| compound | theory | remark | VBM of the first layer relative to the second layer [eV] |
|---|---|---|---|
| interface of In0.3125Al0.6875As with Al0.375Ga0.625As0.8125P0.1875 (substrate: Si0.25Ge0.75(001)) | ML-HSE06 + SOC | this method failed a lab check | 0.06 |
| interface of In0.9375Ga0.0625Sb with In0.1875Al0.8125As0.5Sb0.5 (substrate: InAs0.375P0.625(001)) | ML-HSE06 + SOC | this method failed a lab check | 1.05 |